Estimates from a network trained on simulations for real and hypothetical materials

Formula  Functional  Mass density (ρ) [g/cm3]
GaOxNy glass (N/(N+O) = 0.4)  an ML model of a learned potential  4.44
As₂₆S₁₀Te₆₄ glass  an ML model of a learned potential  5.29
As₂₂Ge₂₈Se₅₀ glass  an ML model of a learned potential  4.34
Al₀.₄₅Ta₀.₄₃Ge₀.₀₈Sc₀.₀₄O₁.₉₇ glass  an ML model of a learned potential  5.23
amorphous As46Sc44Al10 oxide  an ML model of a learned potential  3.76
Mg₀.₅₅Si₀.₃Y₀.₁₅O₁.₃₇₅ glass  an ML model of a learned potential  3.28
Si₀.₅₅Ti₀.₄₅OxNy glass (N/(N+O) = 0.12)  an ML model of a learned potential  3.01
amorphous As29Ge14Si12S35Se10  an ML model of a learned potential  3.19
amorphous Sb27Ge2Se57S14  an ML model of a learned potential  4.74
As₃₈Ge₆S₇Te₄₉ glass  an ML model of a learned potential  5.08
Ge₄₃S₄₀Te₁₇ glass  an ML model of a learned potential  3.93
Si₀.₅As₀.₅ glass  an ML model of a learned potential  3.84
As₁₉Ge₂₅Sb₁₀Te₄₆ glass  an ML model of a learned potential  5.37
Ge₂₅Se₅₁Si₁₉Te₅ glass  an ML model of a learned potential  3.93
Si₀.₆₆Al₀.₂₅Ti₀.₀₉O₁.₈₇₅ glass  an ML model of a learned potential  2.34
Si₀.₅₂La₀.₄₈O₁.₇₆ glass  an ML model of a learned potential  4.46
Si₀.₈₇Sc₀.₁₃OxNy glass (N/(N+O) = 0.28)  an ML model of a learned potential  2.65
Ge₄₄S₂₇Sb₁₆Se₁₃ glass  an ML model of a learned potential  4.39
Al₀.₇₈Sr₀.₂₂OxNy glass (N/(N+O) = 0.35)  an ML model of a learned potential  3.39
Si₀.₇₃Mg₀.₂₇OxNy glass (N/(N+O) = 0.16)  an ML model of a learned potential  2.55
amorphous Si70Ti26Sr4 oxide  an ML model of a learned potential  2.57
La₀.₄₃Y₀.₃₉Si₀.₁₈O₁.₅₉ glass  an ML model of a learned potential  5.24
Ga₄Ge₂₂Te₇₄ glass  an ML model of a learned potential  5.34
amorphous Si57La43 oxynitride with 16% N  an ML model of a learned potential  4.43